Calculated results with some random noise added

| Compound | Symmetry | System | Functional | Remark | Result |
|---|---|---|---|---|---|
| monoclinic hafnium dioxide | - | In–Sr defect pair (In<sub>Hf</sub>–Sr<sub>Hf</sub>) | approximate HSE06 | the host may rearrange around In_Hf–Sr_Hf(+2); the host may rearrange around In_Hf–Sr_Hf(0) | (0/2+) transition level above the valence band 0.03 eV |
| 4H-SiC | P63mc | S on C's site next to Sc on Si's site | approximate HSE06 | at or just beyond a band edge in HSE06 | (1-/1+) transition level above the valence band 3.18 eV |
| diamond-cubic germanium | - | Ga–In defect pair (Ga<sub>Ge</sub>–In<sub>Ge</sub>) | approximate HSE06 | - | (1-/0) acceptor level above the valence band 0.11 eV |
| rock-salt magnesia | - | Li–vacancy defect pair (Li<sub>Mg</sub>–Va<sub>Mg</sub>) | approximate HSE06 | - | (3-/2-) triple acceptor level above the valence band 1.64 eV |